Estimates for ideal, clean interfaces

estimated r2SCAN+rVV10 predicts that niobium-tin(100) (Pm-3n) grown on potassium triselenide (010) (Cmc21) (remark: this method failed a lab check: work of separation) has an interfacial work of separation of 2.82 J/m^2.

estimated r2SCAN+rVV10 gives V8N(110) (P42/mnm) grown on ErMg(100) (Pm-3m) an interfacial work of separation of 3.21 J/m^2.

estimated r2SCAN+rVV10 predicts that Fm-3m NbN(100) on P4132 Nb3Al2C(100) has an interfacial work of separation of 3.54 J/m^2.

estimated r2SCAN+rVV10 gives SrPd2(100) (Fd-3m) grown on chromium tetraboride (101) (Pnnm) an interfacial work of separation of 2.95 J/m^2.

estimated r2SCAN+rVV10 gives Tl(0001) on HfO2(101) (tetragonal zirconia structure) (remark: this method failed a lab check: a work of adhesion's change between two substrates) an interfacial work of separation of 0.52 J/m^2.

estimated r2SCAN+rVV10 predicts that yttrium niobate (010) (C2/c) grown on GaO2H(100) (Pnma) has an interfacial work of separation of 0.44 J/m^2.

estimated r2SCAN+rVV10 gives Ca4As2O(001) (I4/mmm) grown on potassium hydride (100) (Fm-3m) an interfacial work of separation of 0.47 J/m^2.

estimated r2SCAN+rVV10 predicts that Pm-3m Ni3Si(110) on Immm K2PtS2(011) (remark: this method failed a lab check: work of separation) has an interfacial work of separation of 1.57 J/m^2.

estimated r2SCAN+rVV10 gives molybdenum dioxide (101) (P42/mnm) grown on potassium chloride (110) (Fm-3m) (remark: this method failed a lab check: work of separation) an interfacial work of separation of 0.74 J/m^2.

estimated r2SCAN+rVV10 gives ruthenium(10-10) (P63/mmc) grown on barium titanate (210) (P4mm) (remark: this method failed a lab check: work of separation) an interfacial work of separation of 2.08 J/m^2.

estimated r2SCAN+rVV10 predicts that FeNi3(100) (Pm-3m) grown on titanium cobalt antimonide (110) (F-43m) (remark: this method failed a lab check: work of separation) has an interfacial work of separation of 3.65 J/m^2.

estimated r2SCAN+rVV10 gives TmIn3(110) (Pm-3m) grown on holmium(0001) (P63/mmc) an interfacial work of separation of 2.61 J/m^2.

estimated r2SCAN+rVV10 gives yttrium disilicide (10-10) (P6/mmm) grown on lanthanum phosphide (100) (Fm-3m) (remark: this method failed a lab check: work of separation) an interfacial work of separation of 1.05 J/m^2.

estimated r2SCAN+rVV10 predicts that dimolybdenum carbide (110) with an iridium(111) overlayer (remark: this method has passed no lab check, and failed one on pairs that react) has an interfacial work of separation of 4.65 J/m^2.

estimated r2SCAN+rVV10 gives HfIr3(111) (Pm-3m) grown on tungsten disulfide (0001) (P63/mmc) (remark: this method failed a lab check: work of separation) an interfacial work of separation of 1.64 J/m^2.

estimated r2SCAN+rVV10 gives Nb2Se3(10-1) (P21/m) grown on Hf5Al3N(10-10) (P63/mcm) an interfacial work of separation of 1.43 J/m^2.

estimated r2SCAN+rVV10 predicts that yttrium tetraboride (110) (P4/mbm) grown on V2MoO8(010) (Cmm2) (remark: this method failed a lab check: work of separation) has an interfacial work of separation of 2.82 J/m^2.

estimated r2SCAN+rVV10 gives Nb3B2(110) (P4/mbm) grown on dimolybdenum nitride (001) (I41/amd) an interfacial work of separation of 4.17 J/m^2.

estimated r2SCAN+rVV10 gives bismuth vanadate (11-1) (C2/c) grown on Ag2ZnSiS4(010) (Pc) an interfacial work of separation of 0.54 J/m^2.

estimated r2SCAN+rVV10 gives titanium monoxide (20-1) (C2/m) grown on copper(I) iodide (110) (F-43m) (remark: this method failed a lab check: work of separation) an interfacial work of separation of 1.26 J/m^2.

estimated r2SCAN+rVV10 gives Ti2GaC(0001) (P63/mmc) grown on vanadium(100) (Im-3m) an interfacial work of separation of 3.95 J/m^2.

estimated r2SCAN+rVV10 predicts that I-42d AgAlSe2(101) on P-31m SrSb2O6(11-20) has an interfacial work of separation of 1.34 J/m^2.

estimated r2SCAN+rVV10 gives HoMg(100) (Pm-3m) grown on Sr3Ti2O7(001) (I4/mmm) (remark: this method failed a lab check: work of separation) an interfacial work of separation of 2.39 J/m^2.

estimated r2SCAN+rVV10 gives molybdenum dioxide (101) (P42/mnm) grown on tin dioxide (100) (P42/mnm) (remark: this method failed a lab check: work of separation) an interfacial work of separation of 2.42 J/m^2.

estimated r2SCAN+rVV10 predicts that lanthanum indate (010) with a strontium(111) overlayer (remark: this method failed a lab check: a work of adhesion's change between two substrates) has an interfacial work of separation of 3.12 J/m^2.

estimated r2SCAN+rVV10 predicts that Pm(0001) (P63/mmc) grown on SrMg2N2(0001) (P-3m1) (remark: this method failed a lab check: work of separation) has an interfacial work of separation of 1.88 J/m^2.

estimated r2SCAN+rVV10 gives iridium(100) (Fm-3m) grown on iridium triphosphide (110) (Im-3) (remark: this method failed a lab check: work of separation) an interfacial work of separation of 4.32 J/m^2.

estimated r2SCAN+rVV10 gives niobium nitride (10-10) (P-6m2) grown on HoTl(110) (Pm-3m) an interfacial work of separation of 2.46 J/m^2.

estimated r2SCAN+rVV10 gives tantalum(V) nitride (001) (Cmcm) grown on Al6Ge5(10-11) (R-3c) an interfacial work of separation of 1.74 J/m^2.

estimated r2SCAN+rVV10 gives silver(111) (Fm-3m) grown on barium hexafluorotitanate (10-10) (R-3m) (remark: this method failed a lab check: work of separation) an interfacial work of separation of 0.27 J/m^2.

estimated r2SCAN+rVV10 gives PdCu3(100) (Pm-3m) grown on copper(111) (Fm-3m) an interfacial work of separation of 3.44 J/m^2.

estimated r2SCAN+rVV10 predicts that barium zinc fluoride (010) (Cmc21) grown on lanthanum lutetium oxide (001) (Pnma) has an interfacial work of separation of 1.05 J/m^2.